Formula & Symmetry & Method & Interband ε2 (3 eV) \\
\hline
orthorhombic WNb$_{14}$Ta & Cmmm, No. 65 & ML-r2SCAN & 18.8 \\
Au2InBi & P21/m & ML-r²SCAN+rVV10 & 9.3 \\
trigonal CrY$_3$As$_2$S$_2$ & P$\bar{3}$m1, No. 164 & ML-r²SCAN+rVV10 & 7.8 \\
ZrTaGe3 & Cmcm & ML-r2SCAN & 20.1 \\
NdPdSn & Pnma & ML-r2SCAN & 10.8 \\
rhombohedral Zn$_{17}$ScCa & R3m, No. 160 & ML-r2SCAN & 20.9 \\
monoclinic PdCa$_2$As$_2$ & C2/m, No. 12 & ML-r2SCAN & 10.7 \\
tetragonal Ni$_5$Ca$_2$C$_3$ & P4/mbm, No. 127 & ML-r2SCAN & 7.8 \\
tetragonal AgSn$_3$La$_2$Ge$_4$ & P$\bar{4}$m2, No. 115 & ML-r2SCAN & 15.9 \\
hexagonal Sc$_{10}$Ge$_6$C & P$\bar{6}$, No. 174 & ML-r2SCAN & 12.8 \\
cubic Pd$_3$SnIn$_2$Mn$_2$ & Fd$\bar{3}$m, No. 227 & ML-r2SCAN & 11.3 \\
cubic OsIrZrSi & F$\bar{4}$3m, No. 216 & ML-r2SCAN & 20.8 \\